Surrogate-model predictions

With ML-r2SCAN+rVV10, we obtain for Cmcm NbB(010) on P3121 GeO2(10-11) (remark: this method failed a lab check: work of separation) a work of separation of 3.35 J/m².
With ML-r2SCAN+rVV10, we obtain for Cu3Ge (001) (Pmmn) deposited on MgAg (111) (Pm-3m) a work of separation of 2.16 J/m².
With ML-r2SCAN+rVV10, we obtain for Fe(110) on Al-ended Nb2AlC(0001) (211 MAX structure) (remark: this method has passed no lab check, and failed one on pairs that react) a work of separation of 3.81 J/m².
Calculations on Na (111) (Im-3m) deposited on Ta3B2 (100) (P4/mbm) with ML-r2SCAN+rVV10 yield a work of separation of 1.55 J/m².
Calculations on rock salt-structured KBr (001) with a Ga (010) overlayer with ML-r2SCAN+rVV10 (remark: this method failed a lab check: a work of adhesion's change between two substrates) yield a work of separation of 0.33 J/m².
With ML-r2SCAN+rVV10, we obtain for P213 FeSi(100) on F-43m ZnSe(110) a work of separation of 1.25 J/m².
With ML-r2SCAN+rVV10, we obtain for P63/mmc PtSb(10-11) on I4/mmm Pt2Si(112) a work of separation of 2.22 J/m².
With ML-r2SCAN+rVV10, we obtain for TiC (100) (Fm-3m) deposited on AgInS2 (101) (I-42d) (remark: this method failed a lab check: work of separation) a work of separation of 0.88 J/m².
With ML-r2SCAN+rVV10, we obtain for Pm-3n Nb3Sn(111) on Fm-3m CaF2(111) (remark: this method failed a lab check: work of separation) a work of separation of 0.87 J/m².
Calculations on In (101) (I4/mmm) deposited on Ba3MgNb2O9 (01-11) (P-3m1) with ML-r2SCAN+rVV10 (remark: this method failed a lab check: work of separation) yield a work of separation of 0.75 J/m².
With ML-r2SCAN+rVV10, we obtain for LaPb3 (110) (Pm-3m) deposited on ZrRh3 (110) (Pm-3m) a work of separation of 3.11 J/m².
Calculations on YPt3 (111) (Pm-3m) deposited on BN (0001) (P63/mmc) with ML-r2SCAN+rVV10 (remark: this method failed a lab check: work of separation) yield a work of separation of 0.53 J/m².
Calculations on ZrIr3 (111) (Pm-3m) deposited on MoSe2 (0001) (P63/mmc) with ML-r2SCAN+rVV10 (remark: this method failed a lab check: work of separation) yield a work of separation of 1.77 J/m².
Calculations on TaRuSb (110) (F-43m) deposited on CsBr (110) (Pm-3m) with ML-r2SCAN+rVV10 yield a work of separation of 0.82 J/m².
Calculations on Pm-3m LaMg(100) on Im-3m V(110) with ML-r2SCAN+rVV10 yield a work of separation of 2.59 J/m².
With ML-r2SCAN+rVV10, we obtain for MgB2 (10-11) (P6/mmm) deposited on W2B (101) (I4/mcm) a work of separation of 3.99 J/m².
With ML-r2SCAN+rVV10, we obtain for Rb2S (110) (Fm-3m) deposited on AgAlTe2 (110) (I-42d) a work of separation of 0.57 J/m².
Calculations on Mo2N (101) (I41/amd) deposited on SnSe (100) (Pnma) with ML-r2SCAN+rVV10 (remark: this method failed a lab check: work of separation) yield a work of separation of 2.61 J/m².
With ML-r2SCAN+rVV10, we obtain for CaF2 (111) (Fm-3m) deposited on Bi2Te2S (0001) (R-3m) a work of separation of 0.22 J/m².
Calculations on Cmcm CaAg(001) on I4/mcm Ir3Si(110) with ML-r2SCAN+rVV10 yield a work of separation of 3.25 J/m².
With ML-r2SCAN+rVV10, we obtain for Ag2SeO4 (001) (Fddd) deposited on CoCr2O4 (111) (Fd-3m) a work of separation of 1.12 J/m².
Calculations on Bi2TeO6 (010) (Cmce) deposited on Ag2ZnSnS4 (001) (I-42m) with ML-r2SCAN+rVV10 yield a work of separation of 0.64 J/m².
With ML-r2SCAN+rVV10, we obtain for PtSi (100) (Pnma) deposited on Pt2Si (112) (I4/mmm) a work of separation of 2.79 J/m².
With ML-r2SCAN+rVV10, we obtain for YCu5 (0001) (P6/mmm) deposited on SnO2 (101) (P42/mnm) (remark: this method failed a lab check: work of separation) a work of separation of 2.8 J/m².
With ML-r2SCAN+rVV10, we obtain for MoSi2 (001) (I4/mmm) deposited on In (110) (I4/mmm) a work of separation of 1.63 J/m².
Calculations on Si (100) (Fd-3m) deposited on CaZrO3 (001) (Pnma) with ML-r2SCAN+rVV10 yield a work of separation of 1.48 J/m².
Calculations on Pt(111) on NbSi2(0001) (C40 structure) with ML-r2SCAN+rVV10 (remark: this method has passed no lab check, and failed one on pairs that react) yield a work of separation of 4.39 J/m².
With ML-r2SCAN+rVV10, we obtain for HfMo2 (111) (Fd-3m) deposited on Cs2GeF6 (111) (Fm-3m) (remark: this method failed a lab check: work of separation) a work of separation of 0.92 J/m².
With ML-r2SCAN+rVV10, we obtain for NiB (010) (Cmcm) deposited on W (110) (Im-3m) a work of separation of 4.5 J/m².
With ML-r2SCAN+rVV10, we obtain for Sc5Ge3 (10-10) (P63/mcm) deposited on La2GeI2 (0001) (R-3m) (remark: this method failed a lab check: work of separation) a work of separation of 0.75 J/m².
With ML-r2SCAN+rVV10, we obtain for Fm-3m Co2FeAl(110) on Fm-3m MnO(100) (remark: this method failed a lab check: work of separation) a work of separation of 1.43 J/m².
Calculations on B-type pentoxide-structured Nb2O5 (111) with a Pb (111) overlayer with ML-r2SCAN+rVV10 (remark: this method failed a lab check: a work of adhesion's change between two substrates) yield a work of separation of 0.43 J/m².